Estimates, from a fitted model

compound | ML-estimated enthalpy of formation [eV/atom]
CaTiAlO4F -3.5
TlAu -0.10
BiS0.57Se0.43I -0.38
Co(NaO)2 -1.5
NaH2ClO -1.5
Ca3NiO6Ti -3.0
HfAl2.03Zn0.97 -0.44
AlCo4Pt -0.30